Estimates from a network trained on simulations:

[ML-r2SCAN meta-GGA] TaIr3 on 6H-SiC(000-1): γ_int = 1.51 J m-2
[ML-r2SCAN meta-GGA] V₅Si₃/GaN (0001) Schottky junction: γ_int = 2.19 J m-2
[ML-r2SCAN meta-GGA] V/In₂AsP (001) Schottky junction: γ_int = -0.30 J m-2
[ML-r2SCAN meta-GGA] Hf₅Si₃/Si (110) Schottky junction, with Mo segregated at the interface: γ_int = 0.73 J m-2
[ML-r2SCAN meta-GGA] ReSi on GaP(001): γ_int = 1.51 J m-2
[ML-r2SCAN meta-GGA] LaPd₃/BeTe (110) Schottky junction: γ_int = -0.19 J m-2
[ML-r2SCAN meta-GGA] Lu/Si (111) Schottky junction, with Ga segregated at the interface: γ_int = -1.63 J m-2
[ML-r2SCAN meta-GGA] ScPt3 on Ge(110): γ_int = 0.28 J m-2
[ML-r2SCAN meta-GGA] TiRe on InAlP2(110): γ_int = 0.21 J m-2
[ML-r2SCAN meta-GGA] Be/In₂AsP (110) Schottky junction: γ_int = 1.59 J m-2
[ML-r2SCAN meta-GGA] Au2Pb on AlN(10-10): γ_int = 1.74 J m-2
[ML-r2SCAN meta-GGA] Sc₂Pt/CdS (0001) Schottky junction: γ_int = -1.68 J m-2
[ML-r2SCAN meta-GGA] Li on GaN(0001): γ_int = 0.24 J m-2
[ML-r2SCAN meta-GGA] TiSi₂/CdZnTe₂ (110) Schottky junction: γ_int = 1.17 J m-2
[ML-r2SCAN meta-GGA] NbAl₃/Ge (001) Schottky junction: γ_int = 1.28 J m-2
[ML-r2SCAN meta-GGA] LaSi2 on AlN(000-1): γ_int = 1.42 J m-2